Estimates, from a fitted model

For each compound: ML-estimated elastic constant C11 [GPa]; ML-estimated melting point [kelvins]; ML-estimated indentation hardness [GPa]; ML-estimated Debye temperature [kelvin]; ML-estimated average atomic volume [Å³]
CeSO (No. 129): 181 2100 5.9 355 18.21
Sc3Si10Ni7: 249 1600 10 540 13.76
K4LiOs2Br13: 21.5 710 0.8 127 30.3
Nb1.61Ni11.39: 288 1600 4.6 429 11.57
CrCoPd: 228 1500 2.5 390 12.99
NiCrCl2: 69 940 2.1 233 18.82
W0.98Mo0.02: 522 3500 4.5 387 15.78
Rb2AgBiCl6 (Fm-3m): 43.6 770 0.76 164 30.5
K3RbCr2O8: 50 1100 1.7 270 17.25
CsBaF3: 66 1300 0.9 220 23.5
Cd9BN7: 163 1200 4.0 272 14.66
OsAu3 (Pm-3m): 245 1400 2.2 186 16.02
Nd6MnO10: 220 2100 7.5 385 14.72
Ca3SnF8: 129 1300 2.7 394 13.98
TiH8C3: 25.5 430 2.0 380 8.61
Rb2PtBr6: 20.5 800 0.9 124 31.6
DyAl3: 133 1600 2.2 402 19.27
MgClF (magnesium chloride fluoride) (No. 129): 115 1100 1.8 432 16.07
Ga4Al3Sb7 (No. 216): 90 1000 4.1 279 28.6
Zr0.92Mn0.08O2: 348 2400 11 575 11.39